Surrogate-model predictions

| Crystal | Space group | System | Method | Pair binding energy (positive = bound) for Cu(i)′ + H(i)′ -> (Cu(i)–H(i))′′ [eV] |
|---|---|---|---|---|
| polar orthorhombic HfO2 | Pca21, No. 29 | Cu(i)-H(i) | ML-estimated HSE | 0.39 |